formula & symmetry & theory & interband ε2 (0.5 eV) \\
\hline
TiMnPdGe & F$\bar{4}$3m, #216 & ML-r2SCAN meta-GGA & 36.2 \\